Machine-learning estimates, not calculations

formula; symmetry; system; theory; remark; result
monoclinic HfO2; -; Li–F defect pair (Li_Hf–F_O); ML-estimated HSE06; -; Eb (neutral pair from neutral constituents, positive if bound) 5.34 eV
3C-SiC; -; S–Mg defect pair (S_Si–Mg_Si); estimated HSE06; shallow levels aren't counted; (0/1+) charge transition level above the VBM 0.34 eV
Al2O3; C2/m; W migration by the interstitial mechanism, θ-phase, charge +1; ML-r²SCAN; -; migration barrier 0.88 eV
low quartz (SiO2); -; P–P defect pair (P_O–P_O); surrogate HSE06; -; Eb (neutral pair from neutral constituents, positive if bound) 2.99 eV